Surrogate-model predictions

## 4H-SiC, Al at a site normally held by Si directly beside one In atom in place of a host C atom
ML-predicted HSE06 results
binding energy (positive if they attract) (Al_Si(-1) + In_C(0) → Al_Si–In_C(-1)): 0.27 eV

## Hf0.5Zr0.5O2 in hafnia's polar orthorhombic form, with Hf and Zr in alternate (001) planes, P on Hf's site next to Y on Zr's site
surrogate HSE06 results
reaction energy gain for P_Hf(+1) + Y_Zr(0) → P_Hf–Y_Zr(+1): 0.56 eV

## bixbyite In2O3, F on O's site next to interstitial Mn
ML-HSE06 results
pair binding energy (F_O(+1) + Mn_i(+3) → F_O–Mn_i(+4)): -1.07 eV

## 2H-WS2, complex of a C_i interstitial and a Li atom at an interstitial site
surrogate HSE06 results
pair binding energy at total charge +2: -0.09 eV